Approximate values: calculated results with some random noise added.

The segregation energy per defect for a Σ7(123) grain boundary in Ir with Si at interstitial site 1, according to approximate r²SCAN, is about -1.50 eV.
Evaluating the energy of the highest-lying transition state in which the impurity atom moves for Ca migration by the vacancy mechanism in In2O3 (Ia-3, bixbyite, on In's site, paired with a vacancy of In, charge -4) (remark: The guest and the vacancy have formal charges of one sign, so they may repel, and be kept together only by the definition) with approximate HSE gives 1.35 eV.
Density functional theory with approximate r²SCAN with HSE06 band edges puts the barrier height ΦBp for an Ir/CdZnTe2(001) Schottky junction (remark: this method failed a lab check: a barrier's change between two contacts on one III–V crystal; this method failed a lab check: a barrier's change between two nitrides or other such compounds on Si or Ge) at about 0.7 eV.
Approximate HSE06+SOC puts the valence band step from the second layer to the first layer for the AlSb/InAlSb (In fraction 0.4375) interface, strained to InAs0.8125Sb0.1875 (110) at about -0.38 eV.
Approximate r²SCAN+rVV10 with HSE06 band edges | a Pm-3m LaCd(110)/P-4m2 InGaSb2(100) [zincblende (110)] Schottky contact (remark: this method failed a lab check: a barrier's change between two metals on one substrate) | barrier height ΦBp | about 0.57 eV
Approximate HSE energy change on moving the impurity from bulk germanium to the interface for interstitial sodium at the interface of germanium grown on (111)-oriented silicon (areal density 1.95 × 10¹⁴ cm⁻²): -0.04 eV.
For Immm Nb3B4(101) on R3m InSe(0001) (remark: this method failed a lab check: work of separation), we find the approximate r²SCAN+rVV10 interface separation energy to be 1.7 J/m2.
